Surrogate-model predictions

| Crystal | Theory | Remark | Work of separation [J/m²] |
|---|---|---|---|
| Ir$_2$P(110)/InGaSb$_2$(100) [zincblende (110)] | ML-r2SCAN+rVV10 | this method failed a lab check: work of separation | 2.2 |
| Hf(0001)/Ag$_5$SbS$_4$(110) | ML-r2SCAN+rVV10 | this method failed a lab check: work of separation | 3.1 |
| PdSe$_2$(001)/FeP$_2$(101) | ML-r2SCAN+rVV10 | - | 1.2 |
| Sr$_3$SnO(110)/ScGe(111) | ML-r2SCAN+rVV10 | - | 0.9 |
| P63/mmc Hf3Al3C5(0001) on P63/mmc WB2(0001) | ML-r2SCAN+rVV10 | - | 3.6 |
| YIr$_2$(111)/MgAg(111) | ML-r2SCAN+rVV10 | - | 3.2 |
| Cu$_3$Au(111) in contact with B-terminated NbB$_2$(0001) | ML-r2SCAN+rVV10 | this method has passed no lab check, and failed one on pairs that react | 3.1 |
| MoSi$_2$(101)/WSe$_2$(0001) | ML-r2SCAN+rVV10 | this method failed a lab check: work of separation | 0.4 |
| ScNi$_2$(111)/TlAgTe(001) | ML-r2SCAN+rVV10 | this method failed a lab check: work of separation | 2.3 |
| Fm-3m TaN(100) on Pnma LaGaO3(100) | ML-r2SCAN+rVV10 | this method failed a lab check: work of separation | 2 |
| HoTl(100)/Cu$_3$Al(100) | ML-r2SCAN+rVV10 | - | 2.7 |
| F-43m CuI(111)A on P-3m1 CaCd2P2(0001) | ML-r2SCAN+rVV10 | - | 0.7 |